Learned estimates of DFT results (not first-principles results).

monoclinic Ni2ZrGeB4O12 in P21 by ML-r2SCAN+U and HSE06 => clamped-ion polarisability 19.7 Å³ per formula unit
rhombohedral Zn2Ge2S6 in R-3 by ML-HSE => clamped-ion polarisability 15.0 Å³ per formula unit
rhombohedral IrCaSr3O6 in R-3c by ML-HSE => clamped-ion polarisability 19.8 Å³ per formula unit
tetragonal PdNa2F4 in I4/mmm by ML-HSE => clamped-ion polarisability 6.8 Å³ per formula unit
monoclinic NdAcSc2O6 in P21/c by ML-r2SCAN+U and HSE06 => clamped-ion polarisability 17.0 Å³ per formula unit
tetragonal SnMgCaS4 in P4122 by ML-HSE => clamped-ion polarisability 22.7 Å³ per formula unit
RbTlBr4 in Pnna by ML-r2SCAN and r2SCAN+rVV10 => clamped-ion polarisability 23.2 Å³ per formula unit
monoclinic Cr2LiRbK2O8 in P2/c by ML-HSE => clamped-ion polarisability 18.0 Å³ per formula unit